ML estimates for real and hypothetical materials (not calculations):

a-In$_{13}$Sb$_{50}$Se$_{13}$Te$_{24}$; ML-r²SCAN+rVV10 (remark: a learned potential made the glass); ΔE$_{form}$: -0.07 eV per atom
a-Zn$_{0.84}$Sn$_{0.14}$Te$_{0.02}$O$_{1.16}$; ML-r²SCAN+rVV10 (remark: a learned potential made the glass); ΔE$_{form}$: -1.60 eV per atom